Neural-network predictions for materials that may not exist (not calculations):

Calculations on MgCl2O8 (2L) with ML-r2SCAN+rVV10 (remark: this method failed a lab check) yield an interlayer separation energy of 0.22 J/m^2. Calculations on MoIrSe4 (2L) with ML-r2SCAN+rVV10 (remark: this method failed a lab check) yield an interlayer separation energy of 0.37 J/m^2. With ML-r2SCAN+rVV10, we obtain for SrCl2O4 (2L) (remark: this method failed a lab check) an interlayer separation energy of 0.32 J/m^2. Calculations on Nb2PdS6 (2L) with ML-r2SCAN+rVV10 (remark: this method failed a lab check) yield an interlayer separation energy of 0.35 J/m^2. Calculations on TiAgP2S6 (2L) with ML-r2SCAN+rVV10 (remark: this method failed a lab check) yield an interlayer separation energy of 0.25 J/m^2. With ML-r2SCAN+rVV10, we obtain for Sr3Sc2O5Cl2 (2L) (remark: this method failed a lab check) an interlayer separation energy of 0.36 J/m^2. Calculations on GeBi2Te4 (2L) with ML-r2SCAN+rVV10 (remark: this method failed a lab check) yield an interlayer separation energy of 0.31 J/m^2. With ML-r2SCAN+rVV10, we obtain for NiBr2 (2L) (remark: this method failed a lab check) an interlayer separation energy of 0.22 J/m^2. Calculations on OsOSe (2L) with ML-r2SCAN+rVV10 (remark: this method failed a lab check) yield an interlayer separation energy of 0.43 J/m^2. With ML-r2SCAN+rVV10, we obtain for SiP (2L) (remark: this method failed a lab check) an interlayer separation energy of 0.25 J/m^2. Calculations on AgNH3I (2L) with ML-r2SCAN+rVV10 (remark: this method failed a lab check) yield an interlayer separation energy of 0.30 J/m^2. With ML-r2SCAN+rVV10, we obtain for bilayer Zr2AsSe2 (remark: this method failed a lab check) an interlayer separation energy of 0.34 J/m^2. Calculations on GaSe(SeH) (2L) with ML-r2SCAN+rVV10 (remark: this method failed a lab check) yield an interlayer separation energy of 0.26 J/m^2. With ML-r2SCAN+rVV10, we obtain for Al2Te2O7F2 (2L) (remark: this method failed a lab check) an interlayer separation energy of 0.50 J/m^2. With ML-r2SCAN+rVV10, we obtain for NbO2I (2L) (remark: this method failed a lab check) an interlayer separation energy of 0.27 J/m^2. With ML-r2SCAN+rVV10, we obtain for bilayer NbReTe4 (remark: this method failed a lab check) an interlayer separation energy of 0.35 J/m^2. Calculations on GaTe3 (2L) with ML-r2SCAN+rVV10 (remark: this method failed a lab check) yield an interlayer separation energy of 0.32 J/m^2. With ML-r2SCAN+rVV10, we obtain for TaLaTe5 (2L) (remark: this method failed a lab check) an interlayer separation energy of 0.36 J/m^2. With ML-r2SCAN+rVV10, we obtain for TaFe2Se2 (2L) (remark: this method failed a lab check) an interlayer separation energy of 0.36 J/m^2. With ML-r2SCAN+rVV10, we obtain for Ti2Se5 (2L) (remark: this method failed a lab check) an interlayer separation energy of 0.35 J/m^2. Calculations on Nb2CuS4 (2L) with ML-r2SCAN+rVV10 (remark: this method failed a lab check) yield an interlayer separation energy of 0.40 J/m^2. Calculations on bilayer SrCo2(H2O)2 with ML-r2SCAN+rVV10 (remark: this method failed a lab check) yield an interlayer separation energy of 0.55 J/m^2. With ML-r2SCAN+rVV10, we obtain for bilayer ZrNbS4 (remark: this method failed a lab check) an interlayer separation energy of 0.33 J/m^2. With ML-r2SCAN+rVV10, we obtain for AgGaP2Se6 (2L) (remark: this method failed a lab check) an interlayer separation energy of 0.27 J/m^2. Calculations on Sr2CoO2Br2 (2L) with ML-r2SCAN+rVV10 (remark: this method failed a lab check) yield an interlayer separation energy of 0.33 J/m^2. With ML-r2SCAN+rVV10, we obtain for V2Se (2L) (remark: this method failed a lab check) an interlayer separation energy of 0.49 J/m^2. Calculations on PdGeF4 (2L) with ML-r2SCAN+rVV10 (remark: this method failed a lab check) yield an interlayer separation energy of 0.31 J/m^2. With ML-r2SCAN+rVV10, we obtain for bilayer Zr2SiAsSe2 (remark: this method failed a lab check) an interlayer separation energy of 0.42 J/m^2. Calculations on PdOI2 (2L) with ML-r2SCAN+rVV10 (remark: this method failed a lab check) yield an interlayer separation energy of 0.30 J/m^2. Calculations on Hf3Se2 (2L) with ML-r2SCAN+rVV10 (remark: this method failed a lab check) yield an interlayer separation energy of 0.50 J/m^2. With ML-r2SCAN+rVV10, we obtain for GeAs2 (2L) (remark: this method failed a lab check) an interlayer separation energy of 0.32 J/m^2. With ML-r2SCAN+rVV10, we obtain for MgAl2Te4 (2L) (remark: this method failed a lab check) an interlayer separation energy of 0.23 J/m^2.